Neural-network predictions (not calculations).

With ML-DFT (r2SCAN), we obtain for Ba(OH)Cl in Pnma an effective mass of holes in the c direction of 5 m_e.
Calculations on RbZn4As3 in R-3m with ML-DFT (r2SCAN) yield an effective mass of holes in the c direction of 3 m_e.
Calculations on KNb6I11 in P6322 with ML-r2SCAN+rVV10 yield an effective mass of holes in the c direction of 7 m_e.
Calculations on SrMgSn2P4 in I-4 with ML-DFT (r2SCAN) yield an effective mass of holes in the c direction of 0.4 m_e.